{"formula": "Sr2Pb", "sg": "Pnma", "xc": "ML-r²SCAN + SOC", "k-linear conduction-band spin-splitting coefficient [eV Å]": 0.0000}
{"formula": "Fr6Sr2Zn2SnI12", "sg": "Fm-3m", "xc": "ML-r²SCAN + SOC", "k-linear conduction-band spin-splitting coefficient [eV Å]": 0.0000}